A fitted model's guesses for possibly hypothetical materials.

| crystal | symmetry | case | theory | remark | result |
|---|---|---|---|---|---|
| Cs2Zn7Mo12O32 | P3m1 | - | ML-DFT (r2SCAN) | - | bulk modulus B 134 GPa |
| Zn0.1875Cd0.8125Se/In0.625Ga0.375P heterojunction, strained to GaAs (001) | - | - | ML-HSE06 + SOC | this method failed a lab check | electron barrier from Zn0.1875Cd0.8125Se into In0.625Ga0.375P 0.53 eV |
| CdS0.9375Te0.0625/Al0.5Ga0.5As on GaSb(001) | - | - | ML-HSE06 + SOC | this method failed a lab check | electron barrier from CdS0.9375Te0.0625 into Al0.5Ga0.5As 0.46 eV |
| amorphous Ge0.41Al0.34Ti0.25O1.83 | - | - | an ML model of a learned potential | - | mass density 3.48 g/cm3 |
| amorphous Ga28Ge6Se66 | - | - | ML-r2SCAN with HSE06's shift | a learned potential made the glass; this method failed a lab check | estimated Tauc band gap 1.57 eV |
| Tl(0001)/single-layer SnS2 contact | - | - | ML-r2SCAN+rVV10 with HSE06 band edges | this method failed a lab check | Φ_Bn 0.15 eV |
| Ge6Ir7Sc4 | Im-3m, cubic | - | ML-DFT (r2SCAN) | - | intrinsic resistivity at 300 K 51 micro-ohm cm |
| FeS | F-43m, cubic | (110) facet, from the bulk band edges | ML-DFT (r2SCAN) | - | ionization energy 5.40 eV |